Task: estimate the ML-r2SCAN with HSE06 band edges result for an O interstitial in tetragonal SnSiO4 in I41/a, No. 88 (remark: further charges may be stable).
Answer: ε(+/0) − Ev 1.4 eV

Q: What does ML-HSE give for a Zn interstitial in orthorhombic Ca2ZnAs2 in Cmc21, No. 36 (remark: further charges may be stable)?
A: The ε(+/0) − Ev is 0.9 eV.

Q: What does ML-HSE give for a Se interstitial in orthorhombic Sr2SnSe4 in Pnma, No. 62 (remark: further charges may be stable)?
A: The ε(+/0) − Ev is 0.5 eV.

Task: estimate the ML-HSE result for a P interstitial in monoclinic YPO4 in C2/c, No. 15 (remark: further charges may be stable).
Answer: ε(+/0) − Ev 4.6 eV

Task: estimate the ML-DD-RSH-CAM result for a substitutional Mg impurity at the Y site in monoclinic FeYO2 in C2, No. 5 (remark: further charges may be stable).
Answer: ε(+/0) − Ev 0.5 eV

Q: What does ML-r2SCAN with HSE06 band edges give for a substitutional N impurity at the Cu site in orthorhombic Cu5ScO4 in Pbcn, No. 60 (remark: further charges may be stable)?
A: The ε(+/0) − Ev is 0.6 eV.

Task: estimate the ML-HSE result for Cu on Ca's site in Ca3BN3 in P4/mmm (remark: further charges may be stable).
Answer: ε(+/0) − Ev 0.1 eV

Q: What does ML-HSE give for Si vacancy in CuSiSb2 in I-42d (remark: further charges may be stable)?
A: The ε(+/0) − Ev is 0.2 eV.

Task: estimate the ML-r2SCAN with HSE06 band edges result for an O-on-Cu antisite in rhombohedral CuVO3 in R3c, No. 161 (remark: further charges may be stable).
Answer: ε(+/0) − Ev 0.6 eV

Task: estimate the ML-DD-RSH-CAM result for a substitutional La impurity at the Hg site in monoclinic Ag2HgSnTe3S in Cm, No. 8 (remark: further charges may be stable).
Answer: ε(+/0) − Ev 0.6 eV

Q: What does ML-HSE give for a substitutional Sn impurity at the Np site in monoclinic K2YNpS4 in P2/m, No. 10 (remark: further charges may be stable)?
A: The ε(+/0) − Ev is 0.4 eV.

Q: What does ML-r2SCAN with HSE06 band edges give for C on N's site in GaN in F-43m (remark: further charges may be stable)?
A: The ε(+/0) − Ev is 0.3 eV.

Q: What does ML-r2SCAN+rVV10 with HSE06 band edges give for a substitutional Ce impurity at the Mg site in orthorhombic MgCd3Te4 in Amm2, No. 38 (remark: further charges may be stable)?
A: The ε(+/0) − Ev is 1.9 eV.

Q: What does ML-r2SCAN with HSE06 band edges give for Al on Zn's site in ZnGeN2 in Pna21 (remark: further charges may be stable)?
A: The ε(+/0) − Ev is 3.3 eV.

Q: What does ML-r2SCAN with HSE06 band edges give for Nb on Zr's site in Zr3N4 in I-43d (remark: further charges may be stable)?
A: The ε(+/0) − Ev is 1.6 eV.

Task: estimate the ML-r2SCAN with HSE06 band edges result for a S-on-Sb antisite in rhombohedral ZnAlSbS in R3m, No. 160 (remark: further charges may be stable).
Answer: ε(+/0) − Ev 1.0 eV

Q: What does ML-HSE give for a substitutional C impurity at the P site in monoclinic CoP2 in P21/c, No. 14 (remark: further charges may be stable)?
A: The ε(+/0) − Ev is 0.2 eV.

Task: estimate the ML-HSE result for a substitutional K impurity at the Ba site in monoclinic BaSn2F10 in C2/c, No. 15 (remark: further charges may be stable).
Answer: ε(+/0) − Ev 0.4 eV

Task: estimate the ML-r²SCAN result for a substitutional N impurity at the O site in cubic MgO in Fm-3m, No. 225 (remark: further charges may be stable).
Answer: ε(+/0) − Ev 1.2 eV

Q: What does ML-r2SCAN with HSE06 band edges give for a substitutional Pm impurity at the Ag site in orthorhombic Na2AgAlAs2 in Ibam, No. 72 (remark: further charges may be stable; 4f levels left out)?
A: The ε(+/0) − Ev is 1.1 eV.

Q: What does ML-r2SCAN with HSE06 band edges give for a substitutional Mo impurity at the vanadium site in cubic Cu3VSe4 in P-43m, No. 215 (remark: further charges may be stable)?
A: The ε(+/0) − Ev is 1.0 eV.

Q: What does ML-r2SCAN+rVV10 with HSE06 band edges give for interstitial B in Ba2Tm2CrCu2B2S10 in C2/m (remark: further charges may be stable; 4f levels left out)?
A: The ε(+/0) − Ev is 1.1 eV.

Q: What does ML-HSE give for an O interstitial in rhombohedral Ba3(AsO4)2 in R-3m, No. 166 (remark: further charges may be stable)?
A: The ε(+/0) − Ev is 1.4 eV.

Q: What does ML-r2SCAN with HSE06 band edges give for a substitutional Te impurity at the Se site in trigonal La2O2Se in P-3m1, No. 164 (remark: further charges may be stable)?
A: The ε(+/0) − Ev is 0.4 eV.

Task: estimate the ML-r2SCAN with HSE06 band edges result for interstitial H in HfTiO4 in P-1 (remark: further charges may be stable).
Answer: ε(+/0) − Ev 3.9 eV

Task: estimate the ML-HSE result for a substitutional Cl impurity at the O site in orthorhombic CdGaON in Pca21, No. 29 (remark: further charges may be stable).
Answer: ε(+/0) − Ev 1.6 eV

Q: What does ML-r2SCAN with HSE06 band edges give for a substitutional B impurity at the Mg site in tetragonal MgGa2SiP4 in I-4, No. 82 (remark: further charges may be stable)?
A: The ε(+/0) − Ev is 1.9 eV.

Task: estimate the ML-r2SCAN with HSE06 band edges result for a N vacancy in trigonal Si3N4 in P31c, No. 159 (remark: further charges may be stable).
Answer: ε(+/0) − Ev 2.7 eV

Q: What does ML-HSE give for a substitutional Ca impurity at the Ag site in monoclinic BaAgScSe3 in P21/m, No. 11 (remark: further charges may be stable)?
A: The ε(+/0) − Ev is 1.4 eV.

Task: estimate the ML-DD-RSH-CAM result for Y on Ca's site in Ca3Tl2Ru3O12 in Ia-3d (remark: further charges may be stable).
Answer: ε(+/0) − Ev 2.5 eV

Q: What does ML-DD-RSH-CAM give for a substitutional I impurity at the Te site in tetragonal BaTe3 in P-421m, No. 113 (remark: further charges may be stable)?
A: The ε(+/0) − Ev is 1.0 eV.

Task: estimate the ML-r2SCAN with HSE06 band edges result for a substitutional Si impurity at the Ga site in tetragonal InGaP2 in P-4m2, No. 115 (remark: further charges may be stable).
Answer: ε(+/0) − Ev 1.7 eV